Properties predicted by machine learning for possibly hypothetical materials (not simulated directly)

When Sc₅NiCoTa [P4/mmm] is calculated with ML-r²SCAN, the Young's modulus is 108 GPa.